Estimates, from a fitted model

# ML-estimated volume per atom [Å³/atom]; ML-estimated Debye temperature [kelvins]
H8AuC2O2BrN4: 11.2, 214
Y₅B₂Mn₆: 18.3, 338
K₂NdO₃: 18.5, 325
B(OF₃)₂: 13.3, 213
CsCdAsO3 [P21/c]: 19.3, 215
SrZnGeF₈: 12.9, 331
SrH₄NClO₅: 11.7, 297
Cs₃CoBr₆O₁₂: 20, 164
TlTeBr5: 35, 114
LiCo₆H₆: 7.1, 561
LiMnPO₃F₃: 11.1, 439
DyTiO₃I: 17.6, 287
FBi₂S₄ [P4/nnc, no. 126]: 23, 191
Er₄InNi₂Si₄: 18.6, 340
KLuS₂O₈: 13.5, 332
LaGeSe: 25, 271
K2Na2Gd4P2O13 [C2/c]: 13.7, 400
RbErF4: 16.9, 274
NaV₂I₃O₁₃ [Ima2, no. 46]: 14.5, 294
SrV₂Pb₃H₂S₀.₄O₉.₆: 14.3, 253
Li2Ba6V12Cd3O40: 14.8, 331
HoB₇Ta₃ [Pnma, no. 62]: 10.2, 628
Hg1.812F2.618Br0.8Cl0.2: 18.3, 149
SnH₆Nd₃Mo₃NO: 13.0, 339